Estimates for ideal, clean interfaces

ML-predicted r2SCAN+rVV10 predicts that TbZn(100) grown on Zr3Si(100) has a W_sep of 2.95 J/m^2.